Values estimated by a neural network for materials that may not exist (not simulated directly).

We ran ML-r2SCAN on a dilute Se dopant in bcc W and found that its solution energy relative to the elemental solute is 3.00 eV.